ML-HSE06 hybrid DFT predicts that La$_2$SeO$_6$ (P2$_1$2$_1$2$_1$) has an estimated band gap of 4.94 eV.

ML-r2SCAN meta-GGA gives amorphous Sn44In35Ge21 oxide (remark: a learned potential made the glass) a static dielectric constant of 14.0.

ML-r2SCAN+rVV10 predicts that LaTl$_2$Br$_5$ (Pnma) has a shear modulus of 10.4 GPa.

ML-r2SCAN meta-GGA predicts that ZnAgSn4Ir4O19 (P1) has an estimated band gap of 0.00 eV.

ML-r2SCAN meta-GGA gives the (11$\bar{2}$0) face of MnRe$_3$Zn$_{10}$Nb$_2$ (R$\bar{3}$m) a surface energy of 1.83 J/m².

ML-r2SCAN meta-GGA gives the (20$\bar{2}$1) face of Ga$_3$RuZr$_2$ (P6$_3$/mmc) a surface energy of 1.70 J/m².

ML-r2SCAN meta-GGA predicts that the (130) face of MoKO$_2$F$_3$ (Imma) has an ionization potential of 7.86 eV.

ML-r2SCAN+rVV10 with HSE06 band edges predicts that the cubic Rb$_3$AuO(110)/cubic BaSnO$_3$(110) interface has a valence offset (film less substrate) of 2.45 eV.

ML-r2SCAN meta-GGA gives SrBaK$_4$As$_4$ (I4/mmm) a hole mass of 1.29 m_e.

ML-HSE06 hybrid DFT predicts that HfSi$_{23}$O$_{48}$ (C2/m) has an estimated band gap of 7.00 eV.

ML-r2SCAN+rVV10 predicts that Sn$_3$Ca$_9$Sr$_4$O$_{16}$ (P2$_1$/c) has a shear modulus of 52 GPa.

ML-r2SCAN meta-GGA predicts that the AlP(001)–ScPd interface has an interface energy of 0.23 J/m².

ML-r2SCAN meta-GGA gives a neutral nitrogen monovacancy (V$_{\mathrm{N}}$) in AlSc$_2$YN (P4/mmm) (N-rich limit) a defect formation energy of 4.84 eV.

ML-HSE06 hybrid DFT gives Ce$_2$YRb$_3$Te$_6$ (C2/m) a hole mass of 26.4 m_e.

ML-r2SCAN meta-GGA predicts that a-Fe$_{75}$Ge$_{14}$Si$_6$Zr$_5$ (remark: a learned potential made the glass) has a formation energy of -0.02 eV/atom.

ML-HSE06 hybrid DFT predicts that a scandium dopant on a strontium site (Sc$_{\mathrm{Sr}}$) in Sr$_5$Se$_4$S (Immm) (remark: further charges may be stable) has a transition level above valence band (+1/0) of 2.71 eV.

ML-r2SCAN meta-GGA predicts that the (10$\bar{1}$) face of Cs$_{16}$Ge$_7$SiO$_{24}$ (P1) has a surface energy of 0.27 J/m².

ML-r2SCAN+U predicts that Y2ZnSiO6 (I41/acd) has an energy of formation of -3.27 eV per atom.

ML-DD-RSH-CAM gives a carbon dopant on a phosphorus site (C$_{\mathrm{P}}$) in In$_3$AsP$_2$ (Cc) (remark: further charges may be stable) a transition level above valence band (+1/0) of 0.01 eV.

ML-r2SCAN+rVV10 gives Ru(0001) on Li3PO4(110) (lithiophosphate structure) (remark: this method failed a lab check) a work of separation of 0.68 J/m².

ML-r2SCAN+rVV10 with HSE06 band edges predicts that the rhombohedral NaHoS$_2$(10$\bar{1}$4)/zircon-type ZrSiO$_4$(110) interface (remark: 4f levels left out) has a valence offset (film less substrate) of 3.18 eV.

ML-r2SCAN meta-GGA gives the (112) face of AlGa$_2$AgY (I$\bar{4}$m2) a work function of 4.25 eV.

ML-r2SCAN+rVV10 predicts that the (11$\bar{2}$6) face of InGeP$_2$ (R$\bar{3}$m) has a work function of 4.69 eV.

ML-r2SCAN+rVV10 predicts that Pd(111) in contact with B-ended VB$_2$(0001) (aluminium diboride structure) (remark: this method failed a lab check) has a work of separation of 3.99 J/m².